Surrogate-model predictions

We ran ML-estimated r2SCAN+rVV10 on orthorhombic Pd₃Te₂(010) on top of cubic FeCo(110) and found that its ideal work of separation is 2.77 J/m^2.
We ran ML-estimated r2SCAN+rVV10 on the NaF(110) (rock salt type)–Ir(001) interface (remark: this method failed a lab check: a work of adhesion's change between two substrates) and found that its ideal work of separation is 0.72 J/m^2.
When orthorhombic IrGe(011) on top of fcc Ni(110) is calculated with ML-estimated r2SCAN+rVV10, the ideal work of separation is 3.61 J/m^2.
When Pm-3m LuMg(111) on 4H SiC(10-10) is calculated with ML-estimated r2SCAN+rVV10 (remark: this method failed a lab check: work of separation), the ideal work of separation is 3.39 J/m^2.
When tetragonal Nb₅Te₄(110) on top of fcc Au(100) is calculated with ML-estimated r2SCAN+rVV10, the ideal work of separation is 1.34 J/m^2.
When Pnma Pt2Ge3(100) on Pm-3n Mo3Ge(111) is calculated with ML-estimated r2SCAN+rVV10, the ideal work of separation is 4.12 J/m^2.
When Fm-3m TaN(100) on P3121 IrGe4(10-10) is calculated with ML-estimated r2SCAN+rVV10, the ideal work of separation is 1.92 J/m^2.
When hexagonal WC(112̄0) on top of fcc Pd(110) is calculated with ML-estimated r2SCAN+rVV10, the ideal work of separation is 4.68 J/m^2.
When Heusler Co₂FeGa(111) on top of orthorhombic Sr₂Ge(100) is calculated with ML-estimated r2SCAN+rVV10 (remark: this method failed a lab check: work of separation), the ideal work of separation is 2.06 J/m^2.
We ran ML-estimated r2SCAN+rVV10 on monoclinic Nb₂Se(001) on top of cubic BaTe(100) (remark: this method failed a lab check: work of separation) and found that its ideal work of separation is 0.58 J/m^2.
When Fm-3m ThSe(100) on Imm2 Cu2SnTe3(010) is calculated with ML-estimated r2SCAN+rVV10, the ideal work of separation is 1 J/m^2.
When fcc Rh(110) on top of hexagonal MgTe(101̄0) is calculated with ML-estimated r2SCAN+rVV10 (remark: this method failed a lab check: work of separation), the ideal work of separation is 2.09 J/m^2.
We ran ML-estimated r2SCAN+rVV10 on Cmcm CaAg(010) on P-3m1 CaZn2As2(10-11) (remark: this method failed a lab check: work of separation) and found that its ideal work of separation is 1.02 J/m^2.
We ran ML-estimated r2SCAN+rVV10 on cubic YH₂(110) on top of fcc Al(111) and found that its ideal work of separation is 1.52 J/m^2.
When cubic YSe(100) on top of Cu3Au-type PaIr₃(111) is calculated with ML-estimated r2SCAN+rVV10, the ideal work of separation is 2.53 J/m^2.
When fcc Co(110) on top of orthorhombic Pd₃Te₂(010) is calculated with ML-estimated r2SCAN+rVV10, the ideal work of separation is 2.84 J/m^2.